Rough figures, taken from calculations and perturbed at random.

Approximate r2SCAN+rVV10 with HSE06 band edges conduction band discontinuity ΔE_c (positive if higher in RbHoO2) for orthorhombic KAuO2(011) covered by rhombohedral RbHoO2(0001) (remark: 4f levels left out): about 3.81 eV.
In the approximate r2SCAN+rVV10 with HSE06 band edges description of cubic InP(100) covered by hexagonal Sc2O2S(0001), the conduction band discontinuity ΔE_c (positive if higher in Sc2O2S) is about 0.33 eV.
The approximate r2SCAN+rVV10 with HSE06 band edges data give the conduction band discontinuity ΔE_c (positive if higher in SiC) for cuprite Cu2O(110) covered by SiC(110) [F-43m] as 0.49 eV.
Within approximate r2SCAN+rVV10 with HSE06 band edges, the conduction band discontinuity ΔE_c (positive if higher in Te) for rhombohedral Al4C3(0001) covered by trigonal Te(10-10) comes to -1.39 eV.
